Estimates, from a fitted model

ML-estimated heat of formation [eV/atom]:
Gd6U3Co3Re2O28, -2.9
Pu3P4, -1.3
UWO6 (No. 14), -2.7
NpO3Rb, -3.0
UGa8Rh4, -0.61
PaRu2N5, -0.55
CsUO3, -3.2
Ba5Na2U3O15 (No. 186), -3.3
Np5Sn3Se (No. 193), -0.63
ThS3, -1.8
protactinium pentafluoride, -3.9
KNdU2O8 (No. 12), -3.3
Np2S5, -1.5
U2CH4O10, -2.1
Al3Pu, -0.39
UGe, -0.50